Rough figures, taken from calculations and perturbed at random

{"formula": "ZnO (zinc oxide)", "sg": "P63mc, hexagonal", "case": "Mn_i diffusion, wurtzite, +2 charge state, unpaired electrons: 5", "xc": "approximate r2SCAN", "migration energy (Em) for three-dimensional transport [eV]": 0.27}
{"formula": "La2O3 (lanthana)", "sg": "P-3m1, trigonal", "case": "Zr_i diffusion, hexagonal, +2 charge state, unpaired electrons: 2", "xc": "approximate r2SCAN", "migration energy barrier Em parallel to the (0 0 1) plane [eV]": 1.71}
{"formula": "SiC", "sg": "F-43m", "case": "Ru migration by the interstitial mechanism, 3C, charge +2", "xc": "approximate HSE06", "migration energy (Em) for three-dimensional transport [eV]": 3.53}
{"formula": "Y2O3 (yttria)", "sg": "Ia-3, cubic", "case": "Pt_i diffusion, bixbyite, neutral", "xc": "approximate r2SCAN", "migration energy (Em) for three-dimensional transport [eV]": 1.83}
{"formula": "Cu2O (copper(I) oxide)", "sg": "Pn-3m, cubic", "case": "Na_i diffusion, cuprite, +1 charge state", "xc": "approximate HSE06", "migration energy (Em) for three-dimensional transport [eV]": 0.29}
{"formula": "YOF", "sg": "R-3m", "case": "Sn migration by the vacancy mechanism, rhombohedral, on Y's site, paired with a vacancy of Y, charge -2", "xc": "approximate HSE06", "migration energy barrier Em parallel to the (0 0 1) plane [eV]": 3.28}
{"formula": "Ge", "sg": "Fd-3m", "case": "Mo migration by the interstitial mechanism, diamond-cubic, charge +1, unpaired electrons: 1", "xc": "approximate r2SCAN", "remark": "The search reached its limit of time before it had tried every likely hop, so a lower path is likelier than usual; The program warned of excitonic_instability at the lowest form or on the highest hop, so an electronic state may not be the lowest; If the spin changes on the way, to 3 unpaired electrons, the barrier in r2SCAN could be as low as 0.68 eV; If the spin changes on the way, to 5 unpaired electrons, the barrier in r2SCAN in the smaller cell could be as low as 0.83 eV", "migration energy (Em) for three-dimensional transport [eV]": 0.67}
{"formula": "NiSi (nickel monosilicide)", "sg": "Pnma, orthorhombic", "case": "migration of the Ga_Ni–V_Ni pair, orthorhombic", "xc": "approximate r2SCAN", "migration barrier height along [0 1 0] [eV]": 2.34}
{"formula": "ZrO2 (zirconium dioxide)", "sg": "P21/c, monoclinic", "case": "W_i diffusion, monoclinic, +6 charge state", "xc": "approximate r2SCAN", "remark": "r2SCAN's barrier changed by -0.81 eV from the smaller supercell to the larger, so it may not be converged in the cell's size; The r2SCAN search in 96 sites also met a path whose top is at only about 2.0 eV", "migration barrier height along [1 0 1] [eV]": 2.31}
{"formula": "SnO (tin monoxide)", "sg": "P4/nmm, tetragonal", "case": "migration of the Cl_O–V_O pair, tetragonal, +1 charge state", "xc": "approximate HSE06", "migration energy barrier Em parallel to the (0 0 1) plane [eV]": 1.71}
{"formula": "Ni", "sg": "Fm-3m", "case": "Ta migration by the vacancy mechanism, fcc, on Ni's site, paired with a vacancy of Ni", "xc": "approximate r2SCAN", "migration energy (Em) for three-dimensional transport [eV]": 1.17}
{"formula": "Sc2O3 (scandia)", "sg": "Ia-3, cubic", "case": "P_i diffusion, bixbyite, +5 charge state", "xc": "approximate r2SCAN", "remark": "r2SCAN's barrier changed by -0.66 eV from the smaller supercell to the larger, so it may not be converged in the cell's size", "migration energy (Em) for three-dimensional transport [eV]": 2.22}